Estimated by a model fitted to DFT

Formula & Space group & Case & Functional & Result \\
\hline
monoclinic zirconia & - & Mn-Ta pair ($\mathrm{Mn_{Zr}}$–$\mathrm{Ta_{Zr}}$) & surrogate HSE06 & association energy (positive means attraction) for $\mathrm{Mn_{Zr}}$[2-] + $\mathrm{Ta_{Zr}}$[+] ⇌ ($\mathrm{Mn_{Zr}}$-$\mathrm{Ta_{Zr}}$)[-] 0.52 eV \\
rutile SnO2 & P42/mnm & Cd on Sn's site next to Nb on Sn's site & surrogate HSE06 & association energy (positive means attraction) for Fermi energy at mid-gap 1.4 eV \\
α-quartz silica & - & Cu-Te pair ($\mathrm{Cu_{Si}}$–$\mathrm{Te_{O}}$) & surrogate HSE06 & association energy (positive means attraction) for $\mathrm{Cu_{Si}}$[2-] + $\mathrm{Te_{O}}$[0] ⇌ ($\mathrm{Cu_{Si}}$-$\mathrm{Te_{O}}$)[2-] 2.28 eV \\
beta-silicon nitride & - & As-Sn pair ($\mathrm{As_{N}}$–$\mathrm{Sn_{Si}}$) & surrogate HSE06 & association energy (positive means attraction) for $\mathrm{As_{N}}$[+] + $\mathrm{Sn_{Si}}$[0] ⇌ ($\mathrm{As_{N}}$-$\mathrm{Sn_{Si}}$)[+] 0.27 eV \\
aluminum nitride & - & Fe-vacancy pair ($\mathrm{Fe_{Al}}$–$\mathrm{v_{Al}}$) & ML-estimated HSE06 & association energy (positive means attraction) for Fermi energy at the valence band edge -0.23 eV \\
theta-Al2O3 & C2/m & interstitial F next to interstitial Mn & ML-predicted HSE06 & association energy (positive means attraction) for $\mathrm{F_{i}}$[-] + $\mathrm{Mn_{i}}$[2+] ⇌ ($\mathrm{F_{i}}$-$\mathrm{Mn_{i}}$)[+] 1.54 eV \\
4H-SiC & P63mc & Au on Si's site next to interstitial Ni & estimated HSE06 & association energy (positive means attraction) for $\mathrm{Au_{Si}}$[0] + $\mathrm{Ni_{i}}$[+] ⇌ ($\mathrm{Au_{Si}}$-$\mathrm{Ni_{i}}$)[+] 1.32 eV \\
baddeleyite-type hafnium oxide & - & Si-O pair ($\mathrm{Si_{O}}$–$\mathrm{O_{i}}$) & estimated HSE06 & association energy (positive means attraction) for Fermi energy at mid-gap 4.47 eV \\
indium phosphide & - & Lu-Sn pair ($\mathrm{Lu_{In}}$–$\mathrm{Sn_{In}}$) & ML-predicted HSE06 & association energy (positive means attraction) for neutral pair from neutral constituents -0.01 eV \\
bixbyite indium oxide & Ia$\bar{3}$ & Ca-N pair ($\mathrm{Ca_{In}}$–$\mathrm{N_{O}}$) & estimated HSE06 & association energy (positive means attraction) for $\mathrm{Ca_{In}}$[-] + $\mathrm{N_{O}}$[3+] ⇌ ($\mathrm{Ca_{In}}$-$\mathrm{N_{O}}$)[2+] 1.87 eV \\
zinc selenide & - & C-H pair ($\mathrm{C_{Se}}$–$\mathrm{H_{i}}$) & ML-predicted HSE06 & association energy (positive means attraction) for Fermi energy at mid-gap 2.47 eV \\
zinc oxide & - & Ca-N pair ($\mathrm{Ca_{Zn}}$–$\mathrm{N_{i}}$) & ML-predicted HSE06 & association energy (positive means attraction) for $\mathrm{Ca_{Zn}}$[0] + $\mathrm{N_{i}}$[2+] ⇌ ($\mathrm{Ca_{Zn}}$-$\mathrm{N_{i}}$)[2+] 0.28 eV \\
wurtzite GaN & P63mc & interstitial Ga next to interstitial vanadium (V, which isn't a vacancy) & ML-HSE06 & association energy (positive means attraction) for $\mathrm{Ga_{i}}$[3+] + $\mathrm{vanadium_{i}}$[2+] ⇌ ($\mathrm{Ga_{i}}$-$\mathrm{vanadium_{i}}$)[5+] -1.67 eV \\
HZO & Pc & Ag-As pair ($\mathrm{Ag_{Hf}}$–$\mathrm{As_{O}}$), ordered arrangement of the alloy atoms & ML-estimated HSE06 & association energy (positive means attraction) for $\mathrm{Ag_{Hf}}$[3-] + $\mathrm{As_{O}}$[5+] ⇌ ($\mathrm{Ag_{Hf}}$-$\mathrm{As_{O}}$)[2+] 4.15 eV \\
hexagonal germanium dioxide & - & Al-Fe pair ($\mathrm{Al_{Ge}}$–$\mathrm{Fe_{Ge}}$) & ML-predicted HSE06 & association energy (positive means attraction) for $\mathrm{Al_{Ge}}$[-] + $\mathrm{Fe_{Ge}}$[0] ⇌ ($\mathrm{Al_{Ge}}$-$\mathrm{Fe_{Ge}}$)[-] 0.26 eV \\
tetragonal SrTiO3 & I4/mcm & Ag on Sr's site next to O on Ti's site & ML-HSE06 & association energy (positive means attraction) for $\mathrm{Ag_{Sr}}$[0] + $\mathrm{O_{Ti}}$[2+] ⇌ ($\mathrm{Ag_{Sr}}$-$\mathrm{O_{Ti}}$)[2+] 0.38 eV \\